Machine-learning estimates, not calculations

At the surrogate r²SCAN+rVV10 level, R-3 MgPdF6(0001) covered by P6_3/mmc WS2(0001) shows a work of interfacial separation of 0.4 J/m^2.